Surrogate-model predictions:

Calculations on a cubic Au(110) contact on orthorhombic Sr₂Ge(001) with ML-r²SCAN+rVV10 with HSE06 band edges (remark: this method failed a lab check) yield a Schottky barrier to the conduction band of 0.59 eV.
Calculations on a rhombohedral As(0001) contact on cubic BeSe(110) with ML-r²SCAN+rVV10 with HSE06 band edges (remark: this method failed a lab check) yield a Schottky barrier to the conduction band of 1.33 eV.
With ML-r²SCAN+rVV10 with HSE06 band edges, we obtain for a tetragonal Ta₂Ni(211) contact on AlTe(101) (Pnnm) (remark: this method failed a lab check) a Schottky barrier to the conduction band of 0.98 eV.
With ML-r²SCAN+rVV10 with HSE06 band edges, we obtain for a tetragonal IrO₂(110) contact on TiO₂(100) (P4₂/mnm), fit 2 (remark: this method failed a lab check) a Schottky barrier to the conduction band of 1.30 eV.
Calculations on P6/mmm ZrB2(10-11) on I4/mmm Ba2ZnN2(001) with ML-r²SCAN+rVV10 with HSE06 band edges (remark: this method failed a lab check) yield a Schottky barrier to the conduction band of 0.77 eV.
With ML-r²SCAN+rVV10 with HSE06 band edges, we obtain for a rhombohedral PtCoO₂(011̄2) contact on cubic HfPdSn(110) (remark: this method failed a lab check) a Schottky barrier to the conduction band of 0.28 eV.
Calculations on P-62m Pd2Si(0001) on P63/mmc BaAgP(0001) with ML-r²SCAN+rVV10 with HSE06 band edges (remark: this method failed a lab check) yield a Schottky barrier to the conduction band of 0.90 eV.
Calculations on Pm-3m RuAl(110) on P21/m PbTi3O7(001) with ML-r²SCAN+rVV10 with HSE06 band edges (remark: this method failed a lab check) yield a Schottky barrier to the conduction band of 0.94 eV.